Estimates, from a fitted model

# ML-estimated modulus of compression [GPa]; ML-estimated shear modulus [GPa]; ML-estimated atomic volume Ω [Å³]; ML-estimated Debye temperature Θ_D [kelvin]; ML-estimated formation energy [eV atom⁻¹]
Sm$_{4}$InNi$_{2}$Ge$_{4}$ | 87, 47.8, 20.8, 297, -0.83
LiCsS$_{6}$ | 13.6, 7.5, 26.1, 191, -0.63
Ni$_{2}$Pt (Fm-3m) | 217, 81, 12.47, 344, -0.09
TmEuO3 | 150, 72, 13.99, 387, -3.76
Mg$_{2}$V$_{2}$CrO$_{10}$ | 79, 44.6, 12.36, 514, -2.43
RhAl$_{6}$ | 109, 58, 16.15, 473, -0.41
Ba$_{3}$Co$_{2}$O$_{5}$Se | 76, 34.3, 18.22, 288, -2.21
NdSi12Os4 | 185, 107, 14.87, 481, -0.43
Sr$_{4}$P$_{2}$O$_{9}$ (P2$_{1}$/c) | 84, 42.5, 14.24, 432, -3.29
K(NiSb$_{3}$)$_{4}$ | 73, 37.3, 23.7, 247, -0.20
B$_{3}$Mo$_{5}$ | 305, 171, 11.59, 586, -0.39
LaH$_{2}$O$_{2}$F | 65, 27.9, 11.28, 355, -2.66
In$_{0.9341}$Ga$_{0.0389}$Te | 28.6, 15.6, 31.0, 164, -0.38
Ce2Pt7 | 181, 59, 17.88, 227, -0.87
CaMnO$_{2}$ (P4/mmm) | 122, 67, 12.34, 541, -2.67
ScC$_{2}$HO$_{6}$ | 58, 32.9, 10.55, 506, -2.10
YbSi$_{2}$Pt$_{2}$ | 158, 42.0, 16.82, 226, -1.02
Al$_{0.1}$Fe$_{0.9}$O$_{2}$H (Pmn2$_{1}$) | 142, 69, 8.52, 602, -1.56
Ti$_{0.97}$Cr$_{0.03}$C$_{0.98}$ | 242, 192, 10.52, 923, -0.95
Gd$_{0.94}$La$_{0.06}$Pd$_{3}$Si$_{0.44}$ (Pm-3m) | 134, 45.3, 16.97, 243, -0.87
Zr$_{2}$Ag$_{6}$Se$_{7}$ | 47.0, 15.5, 23.2, 169, -0.67
Na$_{6}$ZrBiSbP$_{2}$ | 31.5, 19.2, 25.1, 248, -0.65
Ag$_{2}$OsO$_{4}$ | 75, 15.5, 13.73, 182, -0.69
LaF2 | 80, 32.9, 16.81, 312, -3.91
Ba$_{5}$InTi$_{5}$ (P-6m2) | 26.7, 13.5, 32.5, 164, -0.05
Sb0.5Er0.5Se | 54, 21.3, 26.7, 190, -1.29
MnIr$_{3}$ | 273, 172, 13.85, 381, -0.19
Cr2GeO4 | 133, 70, 11.15, 496, -2.06
Sr$_{2}$BaCu$_{2}$(BiO$_{4}$)$_{2}$ | 74, 45.9, 15.07, 316, -1.94
LiMnGe2O6 | 102, 51, 10.90, 471, -2.04
YIr$_{2}$P$_{2}$ | 190, 65, 16.07, 294, -1.05
IrPtRh | 300, 143, 14.25, 366, 0.01